Approximate values from a learned model:

According to ML-r²SCAN+rVV10 with HSE06 band edges, a film of α-Ta (110) on tetragonal InGaSb2 (112) [zincblende (110)] (remark: this method failed a lab check) has an n-type barrier height of -0.11 eV.